Machine-learning estimates, not calculations

ML-predicted hybrid DFT (HSE06) predicts that zirconium incorporated on the germanium sublattice next to iron incorporated on the germanium sublattice (Zr<sub>Ge</sub>–Fe<sub>Ge</sub>) in hexagonal germanium oxide has a binding energy (positive if they attract) (Fe_Ge(-1) + Zr_Ge(0) → Fe_Ge–Zr_Ge(-1)) of 0.18 eV.
estimated hybrid DFT (HSE06) gives phosphorus incorporated on the oxygen sublattice next to arsenic incorporated on the oxygen sublattice (P<sub>O</sub>–As<sub>O</sub>) in alpha-aluminium oxide a binding energy (positive if they attract) (As_O(+1) + P_O(+1) → As_O–P_O(+2)) of 2.77 eV.
ML-DFT (r2SCAN) gives interstitial titanium (Ti<sub>i</sub>) diffusion in wurtzite aluminium nitride [P6<sub>3</sub>mc, no. 186] (+1 charge state) a migration barrier of 2.1 eV.
ML-predicted hybrid DFT (HSE06) gives a native titanium interstitial next to tantalum incorporated on the strontium sublattice (Ti<sub>i</sub>–Ta<sub>Sr</sub>) in tetragonal strontium titanium oxide [I4/mcm, no. 140] a binding energy (positive if they attract) (Ta_Sr(+3) + Ti_i(+4) → Ta_Sr–Ti_i(+7)) of -0.07 eV.
surrogate hybrid DFT (HSE06) gives the cobalt interstitial next to a substitutional nitrogen atom (Co<sub>i</sub>–N<sub>Si</sub>) in diamond cubic elemental silicon [Fd-3m, no. 227] a binding energy (positive if they attract) (Fermi level at mid-gap) of 1.22 eV.
ML-estimated hybrid DFT (HSE06) predicts that interstitial C next to interstitial Li in beta-Si3N4 [P63/m] has a binding energy (positive if they attract) (between neutral defects) of 3.35 eV.
ML-estimated hybrid DFT (HSE06) predicts that the sodium interstitial next to aluminum incorporated on the boron sublattice (Na<sub>i</sub>–Al<sub>B</sub>) in h-boron nitride has a binding energy (positive if they attract) (Fermi level at the conduction band's bottom) of 2.35 eV.
surrogate hybrid DFT (HSE06) predicts that N on C's site next to interstitial Mn in 4H-SiC [P63mc] has a binding energy (positive if they attract) (Fermi level at the conduction band's bottom) of 1.01 eV.
surrogate hybrid DFT (HSE06) predicts that P on Si's site next to interstitial H in alpha-quartz SiO2 [P3221] (remark: shallow levels aren't counted) has a transition level above valence band (0/-2) of 7.21 eV.
ML-predicted hybrid DFT (HSE06) gives As on Hf's site next to Ge on Zr's site in HfZrO4 [Pc] (an ordered alloy) a binding energy (positive if they attract) (As_Hf(+1) + Ge_Zr(0) → As_Hf–Ge_Zr(+1)) of 0.43 eV.
ML-hybrid DFT (HSE06) predicts that tin incorporated on the zirconium sublattice next to chlorine incorporated on the oxygen sublattice (Sn<sub>Zr</sub>–Cl<sub>O</sub>) in monoclinic zirconium oxide has a binding energy (positive if they attract) (Cl_O(+1) + Sn_Zr(0) → Cl_O–Sn_Zr(+1)) of 0.54 eV.
estimated hybrid DFT (HSE06) gives tantalum incorporated on the gallium sublattice next to a gallium-on-arsenic antisite (Ta<sub>Ga</sub>–Ga<sub>As</sub>) in zinc-blende gallium(III) arsenide a binding energy (positive if they attract) (between neutral defects) of 2.18 eV.